Properties predicted by machine learning for known or invented materials

[ML-r2SCAN+rVV10 with HSE06 band edges] Zn2SnO4(101) [spinel (111)]/PdP2O6(010) interface, lattice match 2: VBO (Zn2SnO4 relative to PdP2O6) = 1.2 eV